Machine-learning estimates, not calculations

{"compound": "scandia", "space_group": "Ia-3, #206", "system": "vacancy-mediated Li diffusion on the Sc sublattice, bixbyite, 5- charge state", "method": "estimated r2SCAN", "migration barrier [eV]": 1.84}
{"compound": "yttrium trifluoride", "space_group": "Pnma, #62", "system": "diffusion of interstitial Cu, orthorhombic, neutral charge state", "method": "ML-predicted r2SCAN", "migration barrier [eV]": 0.65}
{"compound": "zinc telluride", "space_group": "F-43m, #216", "system": "diffusion of interstitial Al, zinc-blende, 1+ charge state", "method": "ML-r2SCAN", "migration barrier [eV]": 0.97}
{"compound": "molybdenum disulphide", "space_group": "P6_3/mmc, #194", "system": "diffusion of interstitial Re, bulk 2H, 3+ charge state", "method": "estimated r2SCAN", "migration barrier [eV]": 1.37}
{"compound": "stannic oxide", "space_group": "P4_2/mnm, #136", "system": "diffusion of interstitial Re, rutile, 5+ charge state", "method": "ML-predicted HSE06", "migration barrier [eV]": 1.6}
{"compound": "C", "space_group": "Fd-3m", "system": "Pd migration by the interstitial mechanism, diamond-cubic, charge +1", "method": "ML-estimated r2SCAN", "migration barrier [eV]": 2.42}
{"compound": "zirconium orthosilicate", "space_group": "I4_1/amd, #141", "system": "diffusion of interstitial Pd, zircon-type, 1+ charge state", "method": "ML-estimated r2SCAN", "migration barrier [eV]": 0.37}
{"compound": "SiO2", "space_group": "P3221", "system": "Fe migration by the interstitial mechanism, α-quartz, charge +3", "method": "ML-r2SCAN", "migration barrier [eV]": 0.21}
{"compound": "Ge", "space_group": "Fd-3m", "system": "P migration by the vacancy mechanism, diamond-cubic, on Ge's site, paired with a vacancy of Ge, charge +1", "method": "ML-estimated r2SCAN", "migration barrier [eV]": 1.63}
{"compound": "silicon", "space_group": "Fd-3m, #227", "system": "vacancy-mediated N diffusion on the Si sublattice, diamond-cubic, 2- charge state", "method": "estimated r2SCAN", "migration barrier [eV]": 2.52}
{"compound": "TiO2", "space_group": "I41/amd", "system": "H migration by the interstitial mechanism, anatase, charge -1", "method": "ML-r2SCAN", "migration barrier [eV]": 0.63}
{"compound": "hafnia", "space_group": "P2_1/c, #14", "system": "vacancy-mediated Te diffusion on the O sublattice, monoclinic, neutral charge state", "method": "surrogate HSE06", "migration barrier [eV]": 3.71}
{"compound": "silicon carbide", "space_group": "F-43m, #216", "system": "vacancy-mediated N diffusion on the Si sublattice, 3C, 2- charge state", "method": "ML-predicted r2SCAN", "migration barrier [eV]": 5.36}
{"compound": "tungsten diselenide", "space_group": "P6_3/mmc, #194", "system": "diffusion of interstitial F, bulk 2H, 1+ charge state", "method": "estimated HSE06", "migration barrier [eV]": 1.73}
{"compound": "platinum", "space_group": "Fm-3m, #225", "system": "vacancy-mediated Pd diffusion on the Pt sublattice, fcc", "method": "estimated r2SCAN", "migration barrier [eV]": 1.39}
{"compound": "ZnO", "space_group": "P63mc", "system": "Ni migration by the vacancy mechanism, wurtzite, on Zn's site, paired with a vacancy of Zn, charge -1", "method": "ML-estimated r2SCAN", "migration barrier [eV]": 1.05}
{"compound": "hafnium orthosilicate", "space_group": "I4_1/amd, #141", "system": "vacancy-mediated N diffusion on the O sublattice, zircon-type, 3+ charge state", "method": "ML-estimated r2SCAN", "migration barrier [eV]": 2.15}
{"compound": "zinc(II) selenide", "space_group": "F-43m, #216", "system": "vacancy-mediated P diffusion on the Se sublattice, zinc-blende, 1+ charge state", "method": "ML-predicted HSE06", "migration barrier [eV]": 1.66}
{"compound": "yttria", "space_group": "Ia-3, #206", "system": "vacancy-mediated Nb diffusion on the Y sublattice, bixbyite, 1- charge state", "method": "surrogate HSE06", "migration barrier [eV]": 3.28}
{"compound": "lanthana", "space_group": "P-3m1, #164", "system": "diffusion of interstitial Cu, hexagonal, neutral charge state", "method": "ML-estimated r2SCAN", "migration barrier [eV]": 0.52}
{"compound": "boron nitride", "space_group": "P6_3/mmc, #194", "system": "diffusion of interstitial Se, hexagonal, 2- charge state", "method": "ML-estimated HSE06", "migration barrier [eV]": 0.68}
{"compound": "aluminum nitride", "space_group": "P6_3mc, #186", "system": "diffusion of interstitial Lu, wurtzite, 1+ charge state", "method": "surrogate HSE06", "migration barrier [eV]": 1.68}
{"compound": "zirconium dioxide", "space_group": "P4_2/nmc, #137", "system": "diffusion of interstitial Cr, tetragonal, neutral charge state", "method": "ML-estimated HSE06", "migration barrier [eV]": 1.84}
{"compound": "Mo", "space_group": "Im-3m", "system": "Be migration by the vacancy mechanism, bcc, on Mo's site, paired with a vacancy of Mo", "method": "estimated r2SCAN", "migration barrier [eV]": 1.31}
{"compound": "LAO", "space_group": "R-3c, #167", "system": "diffusion of interstitial Y, rhombohedral, 1+ charge state", "method": "ML-estimated HSE06", "migration barrier [eV]": 1.51}
{"compound": "tungsten disulphide", "space_group": "P6_3/mmc, #194", "system": "diffusion of interstitial Ge, bulk 2H, neutral charge state", "method": "surrogate HSE06", "migration barrier [eV]": 0.82}
{"compound": "Rh", "space_group": "Fm-3m", "system": "Cr migration by the vacancy mechanism, fcc, on Rh's site, paired with a vacancy of Rh", "method": "ML-estimated r2SCAN", "migration barrier [eV]": 1.73}
{"compound": "aluminum oxide", "space_group": "R-3c, #167", "system": "diffusion of interstitial Cr, corundum, 1+ charge state", "method": "ML-predicted r2SCAN", "migration barrier [eV]": 3.11}
{"compound": "calcium fluoride", "space_group": "Fm-3m, #225", "system": "diffusion of interstitial Au, fluorite-type, 1+ charge state", "method": "ML-predicted HSE06", "migration barrier [eV]": 1.35}
{"compound": "zinc sulphide", "space_group": "F-43m, #216", "system": "diffusion of interstitial Ru, zinc-blende, 4+ charge state", "method": "ML-predicted r2SCAN", "migration barrier [eV]": 1.43}
{"compound": "gallium(III) oxide", "space_group": "C2/m, #12", "system": "vacancy-mediated Ta diffusion on the Ga sublattice, β-phase, 2- charge state", "method": "ML-predicted HSE06", "migration barrier [eV]": 2.58}
{"compound": "InGaZnO4", "space_group": "P2/m", "system": "W migration by the interstitial mechanism, ordered crystalline, charge +2", "method": "estimated HSE06", "migration barrier [eV]": 1.26}